# A fitted model's guesses (not first-principles results)

ML-r2SCAN+U run on Sr4Mn3O9 in P321 finished: CBM effective mass = 7.6 m_e
ML-r2SCAN+rVV10 run on non-crystalline aluminum silicon oxynitride (Al0.53Si0.47O1.096N0.426) (remark: a learned potential made the glass) finished: mass density ρ_m = 2.90 g/cm3
ML-r2SCAN with HSE06 band edges run on Ba3P6O6N8 in P-3, carbon-on-oxygen substitution (C_O) (remark: further charges may be stable) finished: acceptor level (0/1−) above E_v = 2.73 eV
ML-r2SCAN+rVV10 run on amorphous Al76B13Ge7Si4 oxide (remark: a learned potential made the glass) finished: per-atom formation energy = -2.98 eV atom⁻¹
ML-r2SCAN+rVV10 run on monolayer α-In2Se3 (octahedral In down) on Co(0001) finished: work of adhesion W_adh for rigid separation = 2.21 J/m^2
ML-HSE06 run on Na2Pb2S3 in P-3m1 finished: predicted band-gap energy = 1.74 eV
ML-r2SCAN+rVV10 run on bilayer HfTeSe (remark: this method failed a lab check) finished: W_sep = 0.287 J/m^2
ML-HSE06 + SOC run on InAs1−xPx (x = 0.875)/In0.875Ga0.125As0.875Sb0.125 heterojunction on a (001) InP substrate (remark: this method failed a lab check) finished: VBO (InAs0.125P0.875 relative to In0.875Ga0.125As0.875Sb0.125) = -0.65 eV